Values estimated by a neural network for possibly hypothetical materials:

Crystal	Space group	Case	Method	Remark	(+/0) donor level above the valence band [eV]
Ge<sub>2</sub>O<sub>6</sub>Th	C2/c, No. 15	point defect F<sub>O</sub>	ML-r2SCAN with HSE06 band edges	further charges may be stable	4.0